Calculated results with some random noise added

| Formula | Space group | Case | Theory | Remark | Result |
|---|---|---|---|---|---|
| germanium | - | Bi on Ge's site next to Bi on Ge's site | approximate HSE06 | - | binding energy (positive if they attract) (between neutral defects) 0.23 eV |
| monoclinic ZrO2 | P21/c | La on Zr's site next to Ti on Zr's site | approximate HSE06 | the host may rearrange around La_Zr–Ti_Zr(+2); the host may rearrange around La_Zr(+1) | association energy for La_Zr(+1) + Ti_Zr(+1) → La_Zr–Ti_Zr(+2) 0.69 eV |
| monoclinic HfO2 | - | nearest-neighbour pair of the Lu-on-Hf substitution and a single F interstitial | approximate HSE06 | the host may rearrange around Lu_Hf–F_i(-1); Lu_Hf–F_i can rearrange into a lower defect; the host may rearrange around F_i(0); F_i can rearrange into a lower defect | pair binding energy (Lu_Hf(-1) + F_i(0) → Lu_Hf–F_i(-1)) 0.35 eV |
| diamond cubic Si | Fd-3m | nearest-neighbour pair of a single Cr interstitial and In on the Si sublattice | approximate HSE06 | - | fixed-charge binding energy for In_Si(0) + Cr_i(+1) → In_Si–Cr_i(+1) 0.59 eV |